# Learned estimates of DFT results for possibly hypothetical materials (not first-principles results)

We ran ML-r2SCAN+rVV10 with HSE06 band edges on an orthorhombic Fe₃Al₂Si₄(010) contact to rhombohedral B(10-11) (remark: this method failed a lab check) and found that its n-type SBH is 1.51 eV.
When Pm-3m YMg(100) on I-4 Cu2ZnGeTe4(001) is calculated with ML-r2SCAN+rVV10 with HSE06 band edges (remark: this method failed a lab check), the n-type SBH is 0.01 eV.
We ran ML-r2SCAN+rVV10 with HSE06 band edges on P6/mmm ScB2(10-11) on Fm-3m SrO(100), fit 2 (remark: this method failed a lab check) and found that its n-type SBH is 1.37 eV.
When a cubic Al(100) contact to monoclinic SrBiO₃(010) is calculated with ML-r2SCAN+rVV10 with HSE06 band edges (remark: this method failed a lab check), the n-type SBH is -0.18 eV.
We ran ML-r2SCAN+rVV10 with HSE06 band edges on a tetragonal Ni₃P(101) contact to monoclinic HgCdO₂(100) (remark: this method failed a lab check) and found that its n-type SBH is 0.17 eV.
When a cubic HfC(100) contact to rhombohedral SrCN₂(01-12), fit 2 is calculated with ML-r2SCAN+rVV10 with HSE06 band edges (remark: this method failed a lab check), the n-type SBH is 2.24 eV.
We ran ML-r2SCAN+rVV10 with HSE06 band edges on Pnma Cr3C2(100) on P-3m1 Ba5Nb4O15(0001) (remark: this method failed a lab check) and found that its n-type SBH is 0.33 eV.
When a hexagonal Ti₂AlC(0001) contact to rhombohedral RbNdO₂(0001) is calculated with ML-r2SCAN+rVV10 with HSE06 band edges (remark: this method failed a lab check; 4f levels left out), the n-type SBH is 4.18 eV.
We ran ML-r2SCAN+rVV10 with HSE06 band edges on a cubic Au(111) contact to orthorhombic BaMgF₄(010) (remark: this method failed a lab check) and found that its n-type SBH is 4.18 eV.
When Fm-3m YSb(100) on Fdd2 Au2O3(100) is calculated with ML-r2SCAN+rVV10 with HSE06 band edges (remark: this method failed a lab check), the n-type SBH is 0.93 eV.
We ran ML-r2SCAN+rVV10 with HSE06 band edges on P4/mmm MnPt(110) on P21/c LaTaO4(100) (remark: this method failed a lab check) and found that its n-type SBH is 0.89 eV.
We ran ML-r2SCAN+rVV10 with HSE06 band edges on Pm-3m TaIr3(111) on P213 RuGe(110) (remark: this method failed a lab check) and found that its n-type SBH is 0.35 eV.
When a cubic Ag(111) contact to tetragonal Ba₂ZnN₂(110) is calculated with ML-r2SCAN+rVV10 with HSE06 band edges (remark: this method failed a lab check), the n-type SBH is 0.17 eV.
We ran ML-r2SCAN+rVV10 with HSE06 band edges on Fd-3m LaRh2(100) on Fm-3m Li3Sb(110), fit 2 (remark: this method failed a lab check) and found that its n-type SBH is 0.60 eV.
When a hexagonal Ti₅Si₃(10-10) contact to hexagonal CaAgAs(10-10) is calculated with ML-r2SCAN+rVV10 with HSE06 band edges (remark: this method failed a lab check), the n-type SBH is -0.05 eV.
When a tetragonal Gd₂BiO₂(101) contact to rhombohedral Bi₂GeTe₄(0001) is calculated with ML-r2SCAN+rVV10 with HSE06 band edges (remark: this method failed a lab check; 4f levels left out), the n-type SBH is -0.51 eV.